Predictions of a model fitted to DFT for possibly hypothetical materials.

We ran ML-r²SCAN+U+rVV10 and HSE06 on Rb₃Sn₂Br₇ (space group I4/mmm, No. 139) and found that its static dielectric constant is 30.0.
When P63/mmc Zn(10-10) on P-3m1 ThCu2P2(0001) is calculated with ML-r²SCAN+rVV10 (remark: this method failed a lab check), the ideal work of separation is 1.20 J m⁻².
When a body-centered tetragonal In (101) contact to rosiaite-type PbSb₂O₆ (112̄0) is calculated with ML-r²SCAN+rVV10 with HSE06 band edges (remark: this method failed a lab check), the n-type barrier height is 0.96 eV.
We ran ML-DFT-r2SCAN on Hf5Sn3 on BAs(001) and found that its interfacial energy per unit area (γ_int) is 0.45 J m⁻².
When a TiNi₂Ga contact on β-Ga₂O₃ (2̄01) is calculated with ML-r²SCAN with HSE06 band edges (remark: this method failed a lab check), the n-type barrier height is -0.13 eV.
When CaPtV₂O₆ (space group Cmmm, No. 65) is calculated with ML-r²SCAN, quasi-harmonic to first order, the direction-averaged linear expansion coefficient α_L(300 K) computed with the r2SCAN functional is 7.5 ppm/K.
We ran ML-r²SCAN+rVV10 on dizinc titanate (space group I4̄2d, No. 122) and found that its CBM effective mass is 0.56 mₑ.
We ran ML-DFT-r2SCAN on Pt4CuZn (space group P-1) and found that its predicted bandgap energy is 0.00 eV.
We ran ML-r²SCAN+rVV10 on a bilayer of AlSiCl₃ (remark: this method failed a lab check) and found that its W_sep is 0.151 J m⁻².
When a Zn_Al center in Al₂GeO₄F₂ (space group Pnma, No. 62) is calculated with ML-r²SCAN with HSE06 band edges (remark: further charges may be stable), the charge-state transition level (+1/0) referenced to the VBM is 0.52 eV.
We ran ML-DFT-r2SCAN on Gd₂ZnO₄ (space group C2/m, No. 12) and found that its high-frequency dielectric constant ε_∞ (r2SCAN) is 3.99.
We ran ML-r²SCAN+rVV10 on SrAgSb (space group P1) (remark: without LO-TO splitting) and found that its ω_max(Γ) is 157 cm^-1.
When an Os contact on AlN (0001) is calculated with ML-DFT-r2SCAN, the interfacial energy per unit area (γ_int) is 3.50 J m⁻².
We ran ML-DFT-HSE06 on Cl on S's site in TlGeS2 (space group Pnma) (remark: further charges may be stable) and found that its charge-state transition level (+1/0) referenced to the VBM is 1.61 eV.
We ran ML-r²SCAN+rVV10 with HSE06 band edges on an Er_Ho center in CsHoZnTe₃ (space group Cmcm, No. 63) (under the most favorable growth conditions for the defect) (remark: further charges may be stable) and found that its formation energy (E_F = E_g/2) is -0.06 eV.
We ran ML-r²SCAN+rVV10 with HSE06 band edges on the tetragonal zirconia-type ZrO₂ (001)–Sn (100) interface and found that its n-type barrier height is 1.07 eV.
When a V_O center in BaAlIO₆ (space group P312, No. 149) (under the most favorable growth conditions for the defect) is calculated with ML-r²SCAN with HSE06 band edges (remark: further charges may be stable), the formation energy (E_F = E_g/2) is 1.82 eV.
When a V_S⁰ center in ordered MgSe₀.₆S₀.₄ (space group I4/mmm, No. 139) (under sulfur-rich conditions) is calculated with ML-DFT-r2SCAN, the energy of formation is 4.65 eV.
When amorphous Zn46N21Al19La14 oxide is calculated with ML-r²SCAN with HSE06's shift (remark: a learned potential made the glass; this method failed a lab check), the predicted optical band gap E_g from the Tauc plot is 4.07 eV.
We ran ML-r²SCAN with HSE06 band edges on a Sn_Bi center in Ca₂BiO₂(AsO₄) (space group Cmc2₁, No. 36) (remark: further charges may be stable) and found that its charge-state transition level (0/−1) referenced to the VBM is 2.38 eV.
When Pm-3m HfIr3(100) on P42/mnm MnF2(100) is calculated with ML-r²SCAN+rVV10 with HSE06 band edges (remark: this method failed a lab check), the n-type barrier height is 2.66 eV.
When Sr2Pt4AgSn3 (space group P-4m2) is calculated with ML-DFT-r2SCAN, the predicted bandgap energy is 0.00 eV.
When a delafossite PtCoO₂ (0001) contact to tetragonal MgAs₄ (101) is calculated with ML-r²SCAN+rVV10 with HSE06 band edges (remark: this method failed a lab check), the n-type barrier height is 0.73 eV.
When P63mc InN(10-10) on F-43m InP(110) is calculated with ML-r²SCAN+rVV10 with HSE06 band edges, the valence band offset E_v(film) − E_v(substrate) is -0.51 eV.